Properties predicted by machine learning for known or invented materials (not first-principles results).

We ran ML-r2SCAN+rVV10 shifted to the HSE06 gap on CsYTe3Pb3S2 (R-3m) and found that its static refractive index n(0) is 3.17. We ran ML-r2SCAN shifted to the HSE06 gap on BaBi₂F₈ (C2/m, monoclinic) and found that its static refractive index n(0) is 1.75. When Tl4V3Cr2P6O21 (P4/nmm) is calculated with ML-r2SCAN+U shifted to the HSE06 gap, the static refractive index n(0) is 1.86. When C14H10N6O4Zn (Cc) is calculated with ML-r2SCAN+rVV10 shifted to the HSE06 gap, the static refractive index n(0) is 1.75. We ran ML-r2SCAN shifted to the HSE06 gap on CdO₈Ru₂Sr (R3̄, rhombohedral) and found that its static refractive index n(0) is 2.15. When Cs2RbMn2PdF15 (C2) is calculated with ML-r2SCAN shifted to the HSE06 gap, the static refractive index n(0) is 1.584. We ran ML-r2SCAN shifted to the HSE06 gap on BaCd₂K₂O₄ (C2/m, monoclinic) and found that its static refractive index n(0) is 1.87. When AcB₇Co₂O₁₄ (P2₁/m, monoclinic) is calculated with ML-r2SCAN+U shifted to the HSE06 gap, the static refractive index n(0) is 1.77. When Be₃O₄₈PbRb₁₆Te₁₂ (P1̄, triclinic) is calculated with ML-r2SCAN shifted to the HSE06 gap with spin–orbit coupling, the static refractive index n(0) is 1.77. When GePb₂SnTe₄ (Pm, monoclinic) is calculated with ML-r2SCAN shifted to the HSE06 gap with spin–orbit coupling, the static refractive index n(0) is 5.13. When Bi₂Cr₂K₂Mo₅O₂₂ (I4mm, tetragonal) is calculated with ML-r2SCAN+U shifted to the HSE06 gap, the static refractive index n(0) is 2.10. When K₄O₁₂SnU₃ (Im3̄m, cubic) is calculated with ML-r2SCAN shifted to the HSE06 gap with spin–orbit coupling, the static refractive index n(0) is 2.08.